{"formula": "BiCuPtSe3", "sg": "P2_12_12_1, #19", "case": "neutral Cu-site vacancy (VCu), Cu-rich chemical potentials", "xc": "ML-r2SCAN+rVV10", "change in total magnetization [μ_B]": 0.0}
{"formula": "Mg2SiO4", "sg": "P2_1/c, #14", "case": "neutral O-site vacancy (VO), O-rich chemical potentials", "xc": "ML-DFT (r2SCAN)", "change in total magnetization [μ_B]": 0.0}